Estimated by a model fitted to DFT

ML-r²SCAN+rVV10 gives Sr(0001)/NbIr3(100) an ideal work of separation of 2.66 J/m2. ML-r²SCAN+rVV10 gives TaTe4(110)/LaSb(100) an ideal work of separation of 0.54 J/m2. ML-r²SCAN+rVV10 gives ZrNi3(10-10)/KMgH3(110) (remark: this method failed a lab check: work of separation) an ideal work of separation of 1.88 J/m2. ML-r²SCAN+rVV10 gives Bi2O2Se(101)/PtS(110) an ideal work of separation of 1.19 J/m2. ML-r²SCAN+rVV10 gives GaAs(110)/NiO(100) an ideal work of separation of 0.7 J/m2. ML-r²SCAN+rVV10 gives TiGe2(010)/TiB(001) an ideal work of separation of 3.07 J/m2. ML-r²SCAN+rVV10 predicts that BaSnO3(100)/PbCl2(100) has an ideal work of separation of 0.59 J/m2. ML-r²SCAN+rVV10 predicts that Mo(110)/CoAl2O4(100) (remark: this method failed a lab check: work of separation) has an ideal work of separation of 2.51 J/m2.